ML-r2SCAN+rVV10 predicts that Pd(111)/molybdenum disilicide-type MoSi2(001) (remark: this method failed a lab check) has an ideal work of separation of 4.58 J/m². ML-r2SCAN+rVV10 predicts that Sb(0001)/orthorhombic perovskite-type NaTaO3(010) (remark: this method failed a lab check) has an ideal work of separation of 0.28 J/m². ML-r2SCAN+rVV10 gives In(101) on N-ended Ta2N(0001) (ε-Fe2N structure) (remark: this method failed a lab check) an ideal work of separation of 1.06 J/m². ML-r2SCAN+rVV10 gives Cd(0001) on LaScO3(100) (orthorhombic perovskite structure) (remark: this method failed a lab check) an ideal work of separation of 0.70 J/m². ML-r2SCAN+rVV10 gives Cu(111)/SiO2(101) (α-cristobalite type) (remark: this method failed a lab check) an ideal work of separation of 0.31 J/m². ML-r2SCAN+rVV10 predicts that Re(0001)/Mg-terminated cubic perovskite-type KMgF3(001) (remark: this method failed a lab check) has an ideal work of separation of 0.55 J/m². ML-r2SCAN+rVV10 predicts that CuPd(110)/lithiophosphate-type Li3PO4(110) (remark: this method failed a lab check) has an ideal work of separation of 0.62 J/m². ML-r2SCAN+rVV10 predicts that Y(0001) on Ta2B(101) (CuAl2 structure) (remark: this method failed a lab check) has an ideal work of separation of 3.39 J/m². ML-r2SCAN+rVV10 gives Pb(111) on ZnAl2O4(001) (spinel structure) (remark: this method failed a lab check) an ideal work of separation of 0.44 J/m². ML-r2SCAN+rVV10 predicts that RuAl(110)/TaN-terminated ε-Fe2N-type Ta2N(10−11) (remark: this method failed a lab check) has an ideal work of separation of 3.33 J/m². ML-r2SCAN+rVV10 gives Bi(0001)/caesium chloride-type RuSi(110) (remark: this method failed a lab check) an ideal work of separation of 1.04 J/m². ML-r2SCAN+rVV10 predicts that Tl(0001)/CrB-type TaB(111) (remark: this method failed a lab check) has an ideal work of separation of 1.68 J/m².